Fe2Mn2O6Pb (No. 1) was studied in ML-r²SCAN, where its energy of formation equals -1.66 eV per atom.